Calculated results with some random noise added

approximate HSE06 run on monoclinic HfO2 [P21/c], tantalum at a hafnium site finished: charge transition level (+1/0) below the conduction band minimum = 0.84 eV